# A fitted model's guesses for materials that may not exist (not first-principles results)

ML-HSE06 with spin–orbit coupling run on In0.4375Al0.5625As0.875P0.125/Al0.5Ga0.5As0.4375Sb0.5625 on GaAs(001) (remark: this method failed a lab check) finished: band offset VBM(In0.4375Al0.5625As0.875P0.125) − VBM(Al0.5Ga0.5As0.4375Sb0.5625) = -0.75 eV
ML-HSE06 with spin–orbit coupling run on AlSb/In0.8125Al0.1875As0.9375P0.0625 on InP0.875Sb0.125(001) (remark: this method failed a lab check) finished: band offset VBM(AlSb) − VBM(In0.8125Al0.1875As0.9375P0.0625) = 0.49 eV
ML-HSE06 with spin–orbit coupling run on InAlP (In content 6.25%)/GaAsP (P content 56.25%) heterojunction, strained to GaAs (110) (remark: this method failed a lab check) finished: band offset VBM(In0.0625Al0.9375P) − VBM(GaAs0.4375P0.5625) = -0.72 eV
ML-HSE06 with spin–orbit coupling run on In0.5Al0.125Ga0.375As0.125Sb0.875/In0.875Al0.125As0.125Sb0.875 heterojunction, strained to In0.5Al0.125Ga0.375As0.125Sb0.875 (001) (remark: this method failed a lab check) finished: band offset VBM(In0.5Al0.125Ga0.375As0.125Sb0.875) − VBM(In0.875Al0.125As0.125Sb0.875) = -0.10 eV
ML-HSE06 with spin–orbit coupling run on AlGaP (Al content 75%)/GaAsP (P content 43.75%) heterojunction, strained to GaAs (001) (remark: this method failed a lab check) finished: band offset VBM(Al0.75Ga0.25P) − VBM(GaAs0.5625P0.4375) = -0.63 eV
ML-HSE06 with spin–orbit coupling run on In0.625Al0.1875Ga0.1875As/Al0.0625Ga0.9375As0.5625Sb0.4375 heterojunction, strained to InP (001) (remark: this method failed a lab check) finished: band offset VBM(In0.625Al0.1875Ga0.1875As) − VBM(Al0.0625Ga0.9375As0.5625Sb0.4375) = -0.41 eV
ML-HSE06 with spin–orbit coupling run on AlAsSb (Sb content 12.5%)/InAsP (P content 87.5%) heterojunction, strained to GaAs (001) (remark: this method failed a lab check) finished: band offset VBM(AlAs0.875Sb0.125) − VBM(InAs0.125P0.875) = -0.04 eV
ML-HSE06 with spin–orbit coupling run on InAlN (In content 25%)/AlGaN (Al content 43.75%) heterojunction, strained to In0.25Ga0.75N (0001) (remark: this method failed a lab check) finished: band offset VBM(In0.25Al0.75N) − VBM(Al0.4375Ga0.5625N) = -0.08 eV
ML-HSE06 with spin–orbit coupling run on In0.0625Al0.1875Ga0.75As/In0.5625Al0.4375As on InAs(001) (remark: this method failed a lab check) finished: band offset VBM(In0.0625Al0.1875Ga0.75As) − VBM(In0.5625Al0.4375As) = 0.33 eV
ML-HSE06 with spin–orbit coupling run on In0.5625Ga0.4375As0.5Sb0.5/GaSb heterojunction, strained to InAs (001) (remark: this method failed a lab check) finished: band offset VBM(In0.5625Ga0.4375As0.5Sb0.5) − VBM(GaSb) = -0.22 eV
ML-HSE06 with spin–orbit coupling run on Si0.1875Ge0.78125Sn0.03125/SiGe (Ge content 12.5%) heterojunction, strained to Si0.65625Ge0.34375 (001) (remark: this method failed a lab check) finished: band offset VBM(Si0.1875Ge0.78125Sn0.03125) − VBM(Si0.875Ge0.125) = 0.69 eV
ML-HSE06 with spin–orbit coupling run on GaAsSb (Sb content 25%)/Hg0.1875Zn0.375Mg0.4375S0.4375Se0.5625 heterojunction, strained to In0.625Ga0.375P (001) (remark: this method failed a lab check) finished: band offset VBM(GaAs0.75Sb0.25) − VBM(Hg0.1875Zn0.375Mg0.4375S0.4375Se0.5625) = 1.55 eV